Li10N3Br (P-6m2, no. 187) / ML-r²SCAN / high-frequency dielectric constant ε∞ (r2SCAN) 4.39